Learned estimates of DFT results (not simulated directly):

Q: What does ML-hybrid DFT (HSE06) give for a La vacancy defect in CaLa₂PdO₆ in P2₁/c, no. 14 (remark: further charges may be stable)?
A: The transition level above valence band (0/-1) is 0.83 eV.

Q: What does ML-hybrid DFT (HSE06) give for O replacing As in luzonite-type InGa₃As₄ (remark: further charges may be stable)?
A: The transition level above valence band (0/-1) is 0.89 eV.

Q: What does ML-r²SCAN with HSE06 band edges give for Te replacing Ga in Ru₂Ga₃ in Pbcn, no. 60 (remark: further charges may be stable)?
A: The transition level above valence band (0/-1) is 0.81 eV.

Q: What does ML-hybrid DFT (HSE06) give for N replacing Se in Ag₂Al₂Se₃S in C2, no. 5 (remark: further charges may be stable)?
A: The transition level above valence band (0/-1) is 0.34 eV.

Q: What does ML-r²SCAN+rVV10 with HSE06 band edges give for Te replacing Sb in RbSb₂ in C2/m, no. 12 (remark: further charges may be stable)?
A: The transition level above valence band (0/-1) is 0.46 eV.

Q: What does ML-hybrid DFT (HSE06) give for Al replacing C in BaH₃₂C₂₈O₁₁ in C2/m, no. 12 (remark: further charges may be stable)?
A: The transition level above valence band (0/-1) is 2.79 eV.

Task: estimate the ML-hybrid DFT (HSE06) result for F replacing O in CuGaO₂ in R3̄m, no. 166 (remark: further charges may be stable).
Answer: transition level above valence band (0/-1) 2.53 eV

Q: What does ML-DD-RSH-CAM give for a H interstitial defect in Ag₃NbS₄ in P4̄3m, no. 215 (remark: further charges may be stable)?
A: The transition level above valence band (0/-1) is 2.37 eV.

Q: What does ML-r²SCAN with HSE06 band edges give for a S antisite on the Si site in SiS₂ in I4̄2d, no. 122 (remark: further charges may be stable)?
A: The transition level above valence band (0/-1) is 2.39 eV.

Task: estimate the ML-DD-RSH-CAM result for Al replacing Ti in TiO₂ in Pbcn, no. 60 (remark: further charges may be stable).
Answer: transition level above valence band (0/-1) 1.27 eV

Task: estimate the ML-r²SCAN+rVV10 with HSE06 band edges result for Ni replacing Be in Be₃ZnTe₄ in I4̄2m, no. 121 (remark: further charges may be stable).
Answer: transition level above valence band (0/-1) 1.23 eV

Q: What does ML-hybrid DFT (HSE06) give for Nb replacing Zr in ZrSiO₄ in I4₁/a, no. 88 (remark: further charges may be stable)?
A: The transition level above valence band (0/-1) is 5.53 eV.

Q: What does ML-hybrid DFT (HSE06) give for a Cl vacancy defect in Ra(OH)Cl in Pnma, no. 62 (remark: further charges may be stable)?
A: The transition level above valence band (0/-1) is 5.76 eV.

Q: What does ML-r²SCAN with HSE06 band edges give for Mg replacing Tm in Tm₂Cu₂O₅ in Pna2₁, no. 33 (remark: further charges may be stable; 4f levels left out)?
A: The transition level above valence band (0/-1) is 0.99 eV.

Task: estimate the ML-hybrid DFT (HSE06) result for N replacing Se in BaSe₂ in C2/c, no. 15 (remark: further charges may be stable).
Answer: transition level above valence band (0/-1) 1.24 eV

Task: estimate the ML-hybrid DFT (HSE06) result for a Se vacancy defect in AgCd₂AlSe₄ in I4̄2m, no. 121 (remark: further charges may be stable).
Answer: transition level above valence band (0/-1) 1.97 eV

Q: What does ML-r²SCAN+rVV10 with HSE06 band edges give for Dy replacing Ru in Zn₂Sb₂As₂RuS₁₀ in P1, no. 1 (remark: further charges may be stable; 4f levels left out)?
A: The transition level above valence band (0/-1) is 1.16 eV.

Task: estimate the ML-r²SCAN with HSE06 band edges result for Si vacancy in BeZnSi2P4 in I-42m (remark: further charges may be stable).
Answer: transition level above valence band (0/-1) 1.39 eV

Task: estimate the ML-r²SCAN with HSE06 band edges result for N replacing O in MgO (remark: further charges may be stable).
Answer: transition level above valence band (0/-1) 2.60 eV

Task: estimate the ML-hybrid DFT (HSE06) result for an As vacancy defect in AgAsTeO₆ in P3̄1c, no. 163 (remark: further charges may be stable).
Answer: transition level above valence band (0/-1) 0.88 eV

Task: estimate the ML-r²SCAN with HSE06 band edges result for Si replacing Sb in Na₃SbO₃ in I4̄3m, no. 217 (remark: further charges may be stable).
Answer: transition level above valence band (0/-1) 2.44 eV

Q: What does ML-r²SCAN with HSE06 band edges give for a K antisite on the Al site in KAl₂SbO₆ in Cm, no. 8 (remark: further charges may be stable)?
A: The transition level above valence band (0/-1) is 2.07 eV.

Task: estimate the ML-r²SCAN with HSE06 band edges result for K replacing Ba in BaSr₃F₈ in Pm3̄m, no. 221 (remark: further charges may be stable).
Answer: transition level above valence band (0/-1) 2.22 eV

Task: estimate the ML-r²SCAN with HSE06 band edges result for S on Zn's site in Zn3TeS2 in Cc (remark: further charges may be stable).
Answer: transition level above valence band (0/-1) 1.41 eV

Task: estimate the ML-DD-RSH-CAM result for a P vacancy defect in Zn₂SnGeP₄ in I4̄, no. 82 (remark: further charges may be stable).
Answer: transition level above valence band (0/-1) 0.98 eV

Q: What does ML-hybrid DFT (HSE06) give for a Li vacancy defect in LiIn₃P₂Se₂ in P4̄m2, no. 115 (remark: further charges may be stable)?
A: The transition level above valence band (0/-1) is 0.23 eV.

Q: What does ML-hybrid DFT (HSE06) give for interstitial I in LaOI in Pmmn (remark: further charges may be stable)?
A: The transition level above valence band (0/-1) is 1.91 eV.

Q: What does ML-r²SCAN+rVV10 with HSE06 band edges give for a Pb self-interstitial in Li₈Hg₃PbS₈ in P3̄m1, no. 164 (remark: further charges may be stable)?
A: The transition level above valence band (0/-1) is 1.98 eV.

Task: estimate the ML-DD-RSH-CAM result for C on O's site in MgP2O6 in C2/c (remark: further charges may be stable).
Answer: transition level above valence band (0/-1) 6.03 eV

Task: estimate the ML-hybrid DFT (HSE06) result for a Ga self-interstitial in GaWN₃ in Cc, no. 9 (remark: further charges may be stable).
Answer: transition level above valence band (0/-1) 2.94 eV

Q: What does ML-r²SCAN with HSE06 band edges give for Bi vacancy in Fr2Cs2HfTiBi4 in Pmc21 (remark: further charges may be stable)?
A: The transition level above valence band (0/-1) is 1.27 eV.

Q: What does ML-r²SCAN+rVV10 with HSE06 band edges give for Mg replacing In in AgInSe₂ in I4̄2d, no. 122 (remark: further charges may be stable)?
A: The transition level above valence band (0/-1) is 0.03 eV.